P-3m1 Ni2In3(01-11) on R-3m TlSbTe2(0001) by ML-r2SCAN+rVV10 (remark: this method failed a lab check) -> work of separation 0.70 J/m²
fcc aluminum(100)/hexagonal gallium(II) sulfide (0001) by ML-r2SCAN+rVV10 (remark: this method failed a lab check) -> work of separation 0.27 J/m²